Machine-learning estimates, not calculations

Q: What does ML-r2SCAN+rVV10 give for a FeNi₃(111)/CsCuO(110) stack (remark: this method failed a lab check: work of separation)?
A: The work of separation is 0.56 J/m².